Estimates, from a fitted model

# ML-estimated bulk modulus K [GPa]; ML-estimated ΔH_f [eV/at.]
barium chromium sulfide (BaCr2S4) (Fd-3m, no. 227): 71, -1.37
strontium titanium fluoride (SrTiF6) (Fm-3m, no. 225): 35, -3.82
neodymium calcium aluminum oxide (Nd2CaAl2O7): 170, -3.63
calcium lanthanum iron arsenide (Ca0.5La0.5FeAs2): 76, -0.81
cesium scandium sulfide (CsScS2): 50, -2.01
BaFe(CO3)2: 72, -2.05
Ni-Os compound NiOs3: 340, 0.05
Sr2B5H2S11: 23, -0.88
lithium silicide (Li24Si136): 90, -0.07
potassium indium chromium oxide (KInCr4O8): 160, -2.28
gold palladium telluride (Au0.1Pd0.9Te2): 63, -0.29
AgSc0.995Cr0.005SiO4: 130, -2.78
Ga2GeO4: 64, -1.99
La-Mn compound LaMn12: 100, -0.04
molybdenum iron bromide (MoFeBr7): 12, -0.68
O9Sr3Tm4: 120, -3.64
ZnBrF (P4/nmm, no. 129): 35, -1.86
potassium bismuth telluride (KBiTe2) (Fm-3m, no. 225): 28, -0.60
hafnium gallium nitride (Hf2GaN): 190, -1.20
Na2GeAs2: 27, -0.38
Ca0.776Sr0.194Ti0.52Si1.5O5: 120, -3.28
AsW6: 280, 0.03
thallium cadmium manganese oxide (Tl1.87Cd0.13Mn2O7): 200, -1.46
CoNiAg: 140, 0.14
magnesium titanium sulfide (MgTiS3): 68, -1.51
VSeBr: 25, -1.03
niobium tantalum carbide (Nb0.2Ta0.8C0.94): 340, -0.75
K4As2O5: 26, -1.83
strontium titanium osmium oxide (Sr2TiOsO6): 180, -2.70
ZnMn2P2H2O10: 90, -2.08
Gd(RuSn)2: 110, -0.46
FeH5CNBr0.25Cl1.75O2: 21, -0.82